The numbers that follow are not calculations or measurements: all are machine-learned estimates of what the specified method would give. Some random noise has been added.

Within estimated HSE06 hybrid DFT, the trapping energy (energy released when the neutral cluster binds one more neutral interstitial) for the vanadium interstitial held at a vacancy decorated with four Se on adjacent substitutional sites in silicon-I comes to 0.15 eV.
In estimated r2SCAN meta-GGA, the interfacial segregation energy (energy at the preferred interface site, taking the semiconductor interior as zero) associated with the Zn-on-Ge substitution placed at the Nb₅Si₃ (relaxed from COD 1528784)-on-Ge(111) interface (remark: an idealized interface) is about -0.9 eV.
System: a Pd_Si-P_Si pair in Si-I; functional: estimated HSE06 hybrid DFT; pairing energy (neutral pair from neutral constituents, positive = bound): 2.1 eV.
Within the estimated r2SCAN meta-GGA approximation, the relaxed work of separation (cost per unit area of detaching the film, with the impurity on the more favourable face) for ThO₂(110) coated with Cr(110), with 13.6 atoms/nm² of O at the boundary (remark: not checked against measurements) takes the value 0.8 J/m².
In estimated HSE06 hybrid DFT, the association energy (neutral pair from neutral constituents, energy released on pairing) associated with Ag on Ge's site next to interstitial O in zinc-blende SiGe (F-43m, an ordered alloy) is 0.7 eV.
When Ta(110) in contact with MgAl₂O₄(001) across an interface containing N at 7.7 atoms per nm² (remark: this method failed a lab check: a work of adhesion's change between two substrates) is treated with estimated r2SCAN+rVV10, the relaxed work of separation (impurity left on the energetically preferred surface) is 1.07 J/m².
The binding energy (neutral defects, > 0 is attractive) that estimated HSE06 hybrid DFT assigns to the Sb_{N}-Ptᵢ complex in beta-Si₃N₄ is 1.4 eV.
For N on O's site next to interstitial Pd in MgO (Fm-3m), the E_bind (energy cost of separating the pair) for neutral pair from neutral constituents at the estimated HSE06 hybrid DFT level of theory is about 3.47 eV.
According to estimated r2SCAN meta-GGA, the relaxed work of separation (impurity left on the energetically preferred surface) for the V(110)/rutile-structured TiO₂(100) junction incorporating S impurities at 9.9e14 cm⁻² (remark: not checked against measurements) equals about 0.14 J/m².
What does estimated r2SCAN meta-GGA give for the best-site segregation energy of the Pd interstitial where TiSi₂ (C54) meets SiGe(110) (remark: an idealized interface)? about -1.59 eV.
